Surrogate-model predictions

Task: estimate the estimated HSE06 result for the As–Sn complex (AsO–SnLa) in rhombohedral LaAlO3 (R-3c, no. 167).
Answer: binding energy E_b (> 0 is attractive) for As_O^{×} + Sn_La^{•} → (As_O-Sn_La)^{•} 1.05 eV

Q: What does surrogate HSE06 give for the Be–Cl complex (BeSi–ClC) in beta-SiC?
A: The binding energy E_b (> 0 is attractive) for Fermi level at the valence band maximum is 2.75 eV.

Task: estimate the ML-predicted HSE06 result for the Ge–O complex (GeMo–OS) in 2H-MoS2.
Answer: binding energy E_b (> 0 is attractive) for Ge_Mo^{×} + O_S^{×} → (Ge_Mo-O_S)^{×} 0.12 eV

Task: estimate the ML-predicted HSE06 result for the Lu–H complex (Lu_Al–H_i) in alpha-Al2O3 (R-3c, no. 167).
Answer: binding energy E_b (> 0 is attractive) for Lu_Al^{×} + H_i′ → (Lu_Al-H_i)′ 0.57 eV